{"compound": "BeK4P2", "space_group": "R-3m", "system": "V_{K}", "method": "ML-r2SCAN+rVV10 with HSE06 band edges", "remark": "further charges may be stable", "(-1/0) defect level above the top of the valence band [eV]": 0.67}
{"compound": "ZnBe7Te8", "space_group": "F-43m", "system": "Sb_{Te}", "method": "ML-r2SCAN+rVV10 with HSE06 band edges", "remark": "further charges may be stable", "(-1/0) defect level above the top of the valence band [eV]": 0.51}
{"compound": "iridium triphosphide", "space_group": "Im-3", "system": "Se_{P}", "method": "ML-HSE06", "remark": "further charges may be stable", "(-1/0) defect level above the top of the valence band [eV]": 0.17}
{"compound": "CdMgTe2", "space_group": "I-42d", "system": "Li_{Mg}", "method": "ML-r2SCAN+rVV10 with HSE06 band edges", "remark": "further charges may be stable", "(-1/0) defect level above the top of the valence band [eV]": 0.33}
{"compound": "lithium calcium germanate", "space_group": "I-42m", "system": "Pd_{Ge}", "method": "ML-HSE06", "remark": "further charges may be stable", "(-1/0) defect level above the top of the valence band [eV]": 3.14}
{"compound": "thallium(I) metaborate", "space_group": "Pnma", "system": "V_{Tl}", "method": "ML-r2SCAN with HSE06 band edges", "remark": "further charges may be stable", "(-1/0) defect level above the top of the valence band [eV]": 0.95}
{"compound": "KBaF6", "space_group": "R-3", "system": "F_{i}", "method": "ML-HSE06", "remark": "further charges may be stable", "(-1/0) defect level above the top of the valence band [eV]": 2.25}
{"compound": "Cs3ZnH5", "space_group": "I4/mcm", "system": "K on Cs's site", "method": "ML-HSE06", "remark": "further charges may be stable", "(-1/0) defect level above the top of the valence band [eV]": 3.79}
{"compound": "Ca2MgAs2", "space_group": "Cmc21", "system": "Hg on Mg's site", "method": "ML-r2SCAN+rVV10 with HSE06 band edges", "remark": "further charges may be stable", "(-1/0) defect level above the top of the valence band [eV]": 1.69}
{"compound": "NaCa2Si3O8(OH)", "space_group": "P-1", "system": "V on Si's site", "method": "ML-HSE06", "remark": "further charges may be stable", "(-1/0) defect level above the top of the valence band [eV]": 4.63}
{"compound": "strontium dioxide", "space_group": "Cmmm", "system": "Fe_{Sr}", "method": "ML-r2SCAN with HSE06 band edges", "remark": "further charges may be stable", "(-1/0) defect level above the top of the valence band [eV]": 3.61}
{"compound": "silver indium disulfide", "space_group": "I-42d", "system": "Ag_{In}", "method": "ML-DD-RSH-CAM", "remark": "further charges may be stable", "(-1/0) defect level above the top of the valence band [eV]": 0.69}